Surrogate-model predictions (not calculations).

ML-r2SCAN+rVV10 run on P42/mnm NiF2(110) on P-4m2 Ga2AsP(100) [zincblende (110)] (remark: this method failed a lab check) finished: interfacial work of separation = 0.9 J/m²
ML-r2SCAN+rVV10 run on amorphous 34.3In2O3–32.8ZrO2–14.9Bi2O3–17.9SnO2 (mol%) (remark: a learned potential made the glass) finished: tensile modulus = 94 GPa
ML-r2SCAN+rVV10 run on (110) BaHgPb surface in C2/m, No. 12 finished: vacuum work function = 2.9 eV
ML-r²SCAN run on SrMg2ReN4 in Pmn21, No. 31 finished: hole effective mass mp* = 5 mₑ
ML-r²SCAN run on Sc2PtCu in Fm-3m, No. 225 finished: bulk modulus K = 125 GPa
ML-r2SCAN+rVV10 with HSE06 band edges run on Ni(111) coating on LaAlO3(11−20) finished: electron barrier height = 1.7 eV
ML-HSE06 run on Zn2AsBr in I-42d, No. 122 finished: estimated band gap = 2.2 eV
ML-r2SCAN+rVV10 run on IrO2(110)–ML SnO interface finished: unrelaxed separation energy per unit area = 2.1 J/m²
ML-r²SCAN run on Ca2RhAl in Amm2, No. 38 finished: shear modulus G = 20 GPa
ML-HSE06 run on (101) Tl4CSe3O14 surface in P1, No. 1, from the bulk band edges finished: ionization potential = 7.8 eV
ML-HSE06 + SOC run on interface of Si0.75Ge0.15625Sn0.09375 with Si0.8125Ge0.1875, (001) orientation, at the in-plane lattice constant of Si0.75Ge0.25 (remark: this method failed a lab check) finished: conduction band offset ΔEc (positive if lower in Si0.75Ge0.15625Sn0.09375) = 0.0 eV
ML-r2SCAN on a learned potential's paths run on Sr3In2P4 in Pnnm, In migration by the vacancy mechanism, charge: 2, path: the easiest finished: migration barrier Em = 1.2 eV